crystal, space group, functional, sub-bandgap reflectance
BaFeBP2O10H2, "C2/c, #15", ML-r2SCAN+U and HSE06, 0.069
AgCsTe4, "P4/nbm, #125", ML-r2SCAN+rVV10 and PBEsol, 0.305
TiZn4O6, "Cc, #9", ML-r²SCAN, 0.118
CsFr7TeHF7, "Cmcm, #63", ML-HSE06, 0.0613